Estimated by a model fitted to DFT

formula & functional & interface separation energy [J/m2] \\
\hline
trigonal Te(10$\bar{1}$0) on monoclinic BaBiO$_{3}$(010) & estimated r2SCAN+rVV10 & 0.7 \\
hexagonal Ti$_{2}$InN(0001) on cubic Ta(110) & estimated r2SCAN+rVV10 & 5.05 \\